Neural-network predictions (not calculations).

Q: What does ML-r2SCAN give for a neutral Si vacancy in Na2MgSi [P63/mmc] (Si-rich)?
A: The formation enthalpy is 1.95 eV.

Q: What does ML-r2SCAN give for the MoNi3Pd3(20-21) surface [P6_3/m, #176]?
A: The vacuum work function is 4.82 eV.

Q: What does ML-r2SCAN give for CaYO2Br [P2_1/m, #11]?
A: The static dielectric constant ε_0 is 10.5.

Task: estimate the ML-r2SCAN+rVV10 result for Rb6LiI4Br9 [R3c, #161].
Answer: E_form -1.34 eV atom⁻¹